Surrogate-model predictions

{"formula": "R-3m MgAl2Se4(0001) on P41212 TeO2(110)", "xc": "surrogate r²SCAN+rVV10", "work of separation [J/m²]": 0.2}
{"formula": "P6/mmm ScB2(10-11) on P4/nmm BaHBr(001)", "xc": "surrogate r²SCAN+rVV10", "remark": "this method failed a lab check: work of separation", "work of separation [J/m²]": 0.8}
{"formula": "P6/mmm ThIr5(0001) on I4/mmm Sr2ZnN2(001)", "xc": "surrogate r²SCAN+rVV10", "remark": "this method failed a lab check: work of separation", "work of separation [J/m²]": 2.2}
{"formula": "P-31c Ti3O(10-10) on P42/n Ag4SiO4(110)", "xc": "surrogate r²SCAN+rVV10", "remark": "this method failed a lab check: work of separation", "work of separation [J/m²]": 3.8}